Output of a DFT surrogate for real and hypothetical materials (not calculations).

Compound  Symmetry  Case  Functional  Remark  Result
Ni2SnP2  I4/mmm, no. 139  -  ML-DFT-r2SCAN  -  bulk modulus B_0 110 GPa
In6AlAs7  Cm  -  ML-r2SCAN+rVV10  -  predicted VBM–CBM gap 0.4 eV
Al2GaTa  I4/mmm, no. 139  (301) surface plane  ML-DFT-r2SCAN  -  work function 4.2 eV
Si/In0.4375Ga0.5625As0.3125P0.6875 heterojunction, (001) orientation, at the in-plane lattice constant of GaAs  -  -  ML-HSE06 + spin-orbit coupling  this method failed a lab check  barrier height for holes going from Si to In0.4375Ga0.5625As0.3125P0.6875 0.1 eV
GaMn2CuTe4  Pc, no. 7  -  ML-HSE06+D3  -  formation energy from the elements -0.4 eV atom⁻¹
LuZnBePO4F4  I-4m2, no. 119  -  ML-DFT-HSE06  -  predicted VBM–CBM gap 6.7 eV
UCs3Cl7  Cm, no. 8  -  ML-r2SCAN+U+rVV10 and HSE06  -  optical dielectric constant 2.6
MoTl2NdBrO5  P-1, no. 2  -  ML-DFT-r2SCAN  -  modulus of elasticity in shear 12 GPa